# Surrogate-model predictions for real and hypothetical materials (not first-principles results)

Crystal & Space group & Functional & Estimated absorption onset energy minus bandgap [eV] \\
\hline
KNaNp$_3$O$_{12}$Rb$_3$ & Pc & ML-r²SCAN shifted to the HSE06 gap & 0.723 \\
TlAuBr6 & P-1 & ML-r²SCAN+rVV10 shifted to the HSE06 gap & 0.221 \\
F$_6$NaScV & P4$_2$nm & ML-r²SCAN+U shifted to the HSE06 gap & 0.096 \\
cesium cadmium chloride & C2/c & ML-r²SCAN+rVV10 shifted to the HSE06 gap & 0.275 \\
F$_5$KMn & R$\bar{3}$m & ML-r²SCAN+U shifted to the HSE06 gap & 0.229 \\
F$_6$HgTa & R$\bar{3}$ & ML-r²SCAN shifted to the HSE06 gap & 0.108 \\
Ba2NaSbO6 & I4/m & ML-r²SCAN shifted to the HSE06 gap & 0.160 \\
Ti4Nb6Co5Bi10Ir5 & R3 & ML-r²SCAN shifted to the HSE06 gap & 0.396 \\
AlInS$_2$Te$_2$Zn & C2 & ML-r²SCAN+rVV10 shifted to the HSE06 gap & 0.206 \\
Ba$_3$O$_{12}$SrTi$_4$ & Pm & ML-r²SCAN shifted to the HSE06 gap & 0.343 \\
CrPuO6 & C2 & ML-r²SCAN+rVV10 shifted to the HSE06 gap & 0.082 \\
CaF$_2$H$_6$N$_2$ & C2/m & ML-r²SCAN+rVV10 shifted to the HSE06 gap & 0.268 \\